At the ML-r2SCAN+D3 level, amorphous S-Si-As (18 at.% Si and 6 at.% As, balance S) (remark: a learned potential made the glass) shows a formation energy of -0.3 eV/atom.